Machine-learning estimates, not calculations

Task: estimate the surrogate r²SCAN result for Hf migration by the interstitial mechanism in Ge (Fd-3m) (diamond-cubic, charge +4).
Answer: migration barrier 1.43 eV

Task: estimate the ML-predicted r²SCAN result for Ga-vacancy-assisted migration of Ga-site La in gallium oxide (Ga$_{2}$O$_{3}$) (#12) (β-phase, q=-3).
Answer: migration barrier 2.31 eV

Task: estimate the estimated r²SCAN result for Ta hopping between interstitial positions in zinc sulfide (ZnS) (#216) (zinc-blende, q=+4).
Answer: migration barrier 1.71 eV

Task: estimate the ML-predicted r²SCAN result for Ga hopping between interstitial positions in zinc selenide (ZnSe) (#216) (zinc-blende, q=+1).
Answer: migration barrier 0.99 eV